# Learned estimates of DFT results for known or invented materials (not first-principles results)

ML-r²SCAN with HSE06's shift run on Sc₂₇.₇Hf₁₁.₃O₅₄.₉N₆.₁ glass (remark: a learned potential made the glass; this method failed a lab check) finished: predicted E_g (Tauc) = 4.24 eV
ML-r²SCAN with HSE06's shift run on amorphous Zr92Ti8 oxide (remark: a learned potential made the glass; this method failed a lab check) finished: predicted E_g (Tauc) = 4.63 eV
ML-r²SCAN with HSE06's shift run on a-(HfO2)0.457(SiO2)0.4(Y2O3)0.143 (remark: a learned potential made the glass; this method failed a lab check) finished: predicted E_g (Tauc) = 5.90 eV
ML-r²SCAN with HSE06's shift run on Ge₂₃.₃Ta₈.₆O₆₈.₁ glass (remark: a learned potential made the glass; this method failed a lab check) finished: predicted E_g (Tauc) = 5.04 eV